1. cubic HoRh(111)/cubic TiRe(111), coincidence cell 2: ML-r2SCAN+rVV10 (remark: this method failed a lab check) work of separation 4.6 J/m²
2. Fm-3m YSb(100) on Imma BaAg2(011): ML-r2SCAN+rVV10 (remark: this method failed a lab check) work of separation 0.9 J/m²
3. Fm-3m NaCl(100) on Fm-3m KCl(100): ML-r2SCAN+rVV10 (remark: this method failed a lab check) work of separation 0.3 J/m²
4. Fd-3m MgSc2S4(100) on P63/mmc YAgO2(10-10): ML-r2SCAN+rVV10 (remark: this method failed a lab check) work of separation 1.1 J/m²
5. rhombohedral BaTiO3(11-20)/tetragonal CaCrO4(100): ML-r2SCAN+rVV10 (remark: this method failed a lab check) work of separation 1.1 J/m²
6. orthorhombic NiGe(101)/tetragonal SnO2(100), coincidence cell 3: ML-r2SCAN+rVV10 (remark: this method failed a lab check) work of separation 1.5 J/m²
7. hexagonal Yb3Si5(10-10)/cubic PbSe(100): ML-r2SCAN+rVV10 (remark: this method failed a lab check) work of separation 1.1 J/m²
8. hexagonal WN(0001)/rhombohedral Te4O9(0001): ML-r2SCAN+rVV10 (remark: this method failed a lab check) work of separation 3.0 J/m²
9. P4/mmm Sr2Nb5O9(001) on Fm-3m VH2(111): ML-r2SCAN+rVV10 (remark: this method failed a lab check) work of separation 1.3 J/m²
10. Cmmm BiTi8O7(010) on Fm-3m VN(100): ML-r2SCAN+rVV10 (remark: this method failed a lab check) work of separation 2.1 J/m²
11. I41/a BaWO4(101) on P-3m1 Ba5Nb4O15(0001): ML-r2SCAN+rVV10 (remark: this method failed a lab check) work of separation 1.0 J/m²
12. monoclinic CaAl4O7(100)/orthorhombic CuSbS2(001), coincidence cell 2: ML-r2SCAN+rVV10 (remark: this method failed a lab check) work of separation 0.5 J/m²